Q: What does ML-r²SCAN give for Fe20Al3B6 in Fm-3m?
A: The formation energy is -0.15 eV/atom.

Task: estimate the ML-r2SCAN+rVV10 with HSE06 band edges result for the WSi2(110)/1L-PtS2 junction (remark: this method failed a lab check).
Answer: electron barrier 1.09 eV

Task: estimate the ML model of the study of a defect (r2SCAN+rVV10, against HSE06's band edges) result for a H interstitial in In3GaAs4 in P-43m (remark: further charges may be stable).
Answer: defect's formation energy in mid-gap, under the growth that favours it 1.52 eV

Q: What does ML-r2SCAN+rVV10 give for the CoO-terminated PtCoO2(01−11)–Zn(0001) interface (remark: this method failed a lab check)?
A: The work of separation is 1.90 J/m².